Machine-learning estimates, not calculations

formula	symmetry	case	method	remark	result
β-Ga2O3	-	Ti_Ga-W_Ga complex	ML-HSE06	shallow levels aren't counted	+3/+2 thermodynamic level (from VBM) 2.06 eV
m-HfO2	-	Sc_Hf-Se_O pair	surrogate HSE06	shallow levels aren't counted	(+3/+1) level measured from the valence band maximum 1.48 eV
diamond cubic Si	Fd-3m	Na on Si's site next to S on Si's site	surrogate HSE06	shallow levels aren't counted	+1/0 level relative to the VBM 0.74 eV
wurtzite GaN	P63mc	Mn replacing a Ga atom next to a Cu_i interstitial	ML-HSE06	shallow levels aren't counted	ε(+3/+2) above the valence band maximum 0.06 eV
4H-SiC	P63mc	Ga_C-V_Si complex	surrogate HSE06	shallow levels aren't counted	0/-1 level, VBM-referenced 1.28 eV
α-Al2O3	-	nearest-neighbour pair of a single N atom replacing O and F at an interstitial site	ML-predicted HSE06	shallow levels aren't counted	transition level for -1/-2 relative to the VBM 3.66 eV
bulk 2H-MoS2	-	missing S atom beside Ga substituting for Mo	ML-predicted HSE06	shallow levels aren't counted	transition level above valence band (0/-1) 0.47 eV
C-type Sc2O3	-	N_O-Cu_i complex	ML-estimated HSE06	shallow levels aren't counted	energy of the +4/+2 transition above the valence band top 1.2 eV